Rough figures, taken from calculations and perturbed at random

When Ga on Si's site next to a vacancy of Si in 4H-SiC is calculated with approximate HSE06 (remark: Ga_Si–v_Si can rearrange into a lower defect; v_Si can rearrange into a lower defect), the complex binding energy for total charge -3 is -0.61 eV.
We ran approximate HSE06 on substitutional F on the O sublattice beside Al on the Zr site in HfZrO4 (space group Pc) (an ordered alloy) and found that its charge transition level (-1/-2) below the conduction band minimum is 0.19 eV.
When Sn in place of one Ga atom paired with the Ga vacancy in crystalline InGaZnO4, with Ga and Zn ordered in rows is calculated with approximate HSE06 (remark: the host may rearrange around v_Ga(0); v_Ga can rearrange into a lower defect), the charge-neutral pair binding energy is 2.53 eV.
We ran approximate HSE06 on iron in place of one gallium atom paired with phosphorus substituting for nitrogen in wurtzite GaN (space group P63mc) and found that its binding energy (positive if they attract) (between neutral defects) is 0.04 eV.